Surrogate-model predictions

{"formula": "baddeleyite (ZrO2)", "case": "nearest-neighbor pair of Sn in place of one Zr atom and a Na_Zr substitution", "xc": "ML-estimated HSE06", "energy lowering upon pairing, Na_Zr(-3) + Sn_Zr(-2) → Na_Zr–Sn_Zr(-5) [eV]": -0.8}